Machine-learning estimates, not calculations

Calculations on Re_Hf with a neighbouring V_Hf carrying total charge -1 in polar orthorhombic HfO2 with estimated r2SCAN yield a kinetic barrier to long-range diffusion of 3.04 eV. With surrogate HSE06, we obtain for O-site Te with an adjacent O vacancy in charge state +1 in wurtzite ZnO a migration barrier of 2.56 eV. With ML-predicted HSE06, we obtain for the 1NN complex of Sn at a site normally held by Si with P at a site normally held by Si in β-Si3N4 (remark: shallow levels aren't counted) a ε(-3/-5) above the valence band maximum of 5.63 eV. With estimated r2SCAN, we obtain for Ti migration by the interstitial mechanism in InGaZnO4 (P2/m) (ordered crystalline, charge +1) an energy barrier for diffusion (excluding formation) of 1.03 eV. With ML-predicted HSE06, we obtain for a single Ta atom replacing Ga adjacent to F at an interstitial site in wurtzite GaN a neutral-state association energy of 3.3 eV. Calculations on diffusing Zn interstitials in charge state +1 in α-quartz SiO2 with ML-predicted r2SCAN yield a kinetic barrier to long-range diffusion of 0.1 eV. With ML-predicted HSE06, we obtain for In on Mo's site next to Sc on Mo's site in bulk 2H-MoS2 an energy released by the reaction In_Mo(-2) + Sc_Mo(-2) → In_Mo–Sc_Mo(-4) of -1.44 eV. Calculations on an Y_Si substitution beside chlorine at an oxygen site in HfSiO4 (I41/amd) with surrogate HSE06 yield a charge-conserving binding energy for Cl_O(+1) + Y_Si(+1) → Cl_O–Y_Si(+2) of 0.93 eV. Calculations on Li on Ga's site next to Ta on Ga's site in CuAu-I ordered InGaAs2 (P-4m2) (an ordered alloy) with surrogate HSE06 yield a binding energy (positive if they attract) (Li_Ga(-2) + Ta_Ga(+2) → Li_Ga–Ta_Ga(0)) of 1.11 eV. With surrogate HSE06, we obtain for the Hf_Zn substitutional defect and substitutional Ca on the Zn site side by side in zinc-blende ZnSe (F-43m) a complex binding energy, Ca_Zn(0) + Hf_Zn(+1) → Ca_Zn–Hf_Zn(+1) of 0.11 eV. With estimated HSE06, we obtain for substitutional Be on the Ga site and C at a site normally held by Ga side by side in zinc-blende GaAs (F-43m) a reaction energy gain for Be_Ga(-1) + C_Ga(+1) → Be_Ga–C_Ga(0) of 0.25 eV. Calculations on S on C moving with a neighbouring V_C in charge state 0 in 4H-SiC with ML-HSE06 yield a migration enthalpy of 4.07 eV.